Surrogate-model predictions

formula  symmetry  case  theory  remark  result
c-silicon  -  O_{Si}–Sn_{Si} complex  estimated HSE06  -  E_b for (O_{Si}-Sn_{Si})^{0} formed from O_{Si}^{0} + Sn_{Si}^{0} (> 0 is attractive) 0.79 eV
α-alumina  R-3c  Br_{O}–Fe_{i} complex  ML-HSE06  shallow levels aren't counted  E(1+/1-) - E_VBM 7.31 eV
monoclinic hafnium oxide  -  I_{O}–Li_{i} complex  ML-HSE06  -  E_b for (I_{O}-Li_{i})^{0} formed from I_{O}^{1-} + Li_{i}^{1+} (> 0 is attractive) 0.68 eV
hexagonal germanium dioxide  -  C_{O}–Si_{Ge} complex  ML-HSE06  -  E_b for (C_{O}-Si_{Ge})^{1+} formed from C_{O}^{1+} + Si_{Ge}^{0} (> 0 is attractive) 0.22 eV
SiC  P63mc  In migration by the vacancy mechanism, 4H, on Si's site, paired with a vacancy of Si, charge -1  surrogate r2SCAN  -  migration barrier 4.92 eV
HfSiO4  I41/amd  Mg on Hf's site next to N on O's site  ML-estimated HSE06  -  E_b for (Mg_{Hf}-N_{O})^{2-} formed from Mg_{Hf}^{2-} + N_{O}^{0} (> 0 is attractive) 0.17 eV
SiGe  F-43m  zirconium interstitial migration, ordered zinc-blende, charge state +2  ML-predicted r2SCAN  -  migration barrier 1.97 eV
bixbyite indium oxide  Ia-3  Be_{In}–Ti_{In} complex  estimated HSE06  -  E_b for neutral defects (> 0 is attractive) 1.94 eV